Calculated results with some random noise added

- bixbyite In₂O₃ (No. 206), Al_In-Mg_In pair: approximate HSE06 E_CBM - E(-/0) 1.81 eV
- monoclinic HfO₂ (No. 14), C_O-F_O pair: approximate HSE06 E(2+/4+) - E_VBM 2.47 eV
- LaAlO₃ (No. 167), Ge interstitial migration, rhombohedral, charge state +4: approximate r2SCAN migration barrier Em in the [1 2 1̄] direction 1.39 eV
- AlN, V_Al-V_N pair: approximate HSE06 E(+/2+) - E_VBM 1.12 eV